{"compound": "melt-quenched amorphous SiMgON (24.6 at.% Si, 16.4 at.% Mg, 46.1 at.% O and 13 at.% N)", "method": "ML-r2SCAN", "remark": "a learned potential made the glass", "ε(0)": 7.6}
{"compound": "melt-quenched amorphous SiBZrON (20.8 at.% Si, 15.3 at.% B, 3.1 at.% Zr, 40 at.% O and 20.6 at.% N)", "method": "ML-r2SCAN", "remark": "a learned potential made the glass", "ε(0)": 5.68}